Estimates, from a fitted model

# ML-estimated ionization potential I_p [electronvolts]; ML-estimated volume per atom [Å³]; ML-estimated thermal conductivity [W m⁻¹ K⁻¹]
TlK₄S₂.₄Se₀.₆: 3.5, 32.2, 0.85
Zn1.8Sn0.2P2 (P63mc): 5.5, 18.75, 2.98
Be₃As₂: 4.9, 14.31, 16.2
Zn0.77Sn1.23N2: 5.8, 13.60, 19.8
Zn₁.₂Al₀.₈N₂: 5.4, 10.79, 10.8
BaMgSF (P4/nmm): 4.5, 21.1, 6.8
BiI₄SSb: 6.0, 37.2, 0.334
BaZnSeF: 4.8, 22.0, 1.71
Zn₁.₅₄Sn₀.₄₆N₂: 5.7, 12.34, 22.4
Ag3SbSe3: 5.3, 24.0, 0.258
RhBiO₃: 5.0, 12.34, 3.80
Na₀.₃K₀.₇Br: 7.2, 33.1, 1.80
CH5Cl2SnF3 (Pm-3m): 8.0, 14.24, 0.85
CCl₃H₆NPd: 6.7, 13.06, 1.43
Ba₂NiO₃: 2.9, 17.23, 1.88
Sr₃Be₆Mg₆P₁₀: 4.6, 18.47, 4.11
Sr₃GdCl₉: 7.7, 26.3, 1.00
Sn₃BP₅: 5.0, 20.9, 5.2
CsK₂P: 1.7, 35.0, 0.74
ZnPSe: 5.7, 21.1, 4.46
CdSnSb₂: 4.9, 33.9, 3.41
BaNaAs (P6̄2m): 3.2, 30.0, 1.33
TaI₅: 6.2, 38.6, 0.69
CaH₅PbBr₃N₂: 6.3, 17.79, 0.77
ReBr₄: 6.4, 29.3, 1.33
Rb₂Ca₃Cd₆GeP₈: 4.2, 24.2, 1.29
Cs₃Sb₁.₉₄Bi₀.₀₆I₉: 5.7, 46.2, 0.276
TeI₂: 5.7, 40.2, 0.85
Zn₁.₃₇Sn₀.₆₃N₂: 5.7, 12.61, 23.1
Cs₂Se₂: 3.5, 43.9, 0.69
SrFeSeF: 4.8, 18.65, 2.52
Zn₁.₆₆Sn₀.₃₄N₂: 5.5, 11.76, 11.1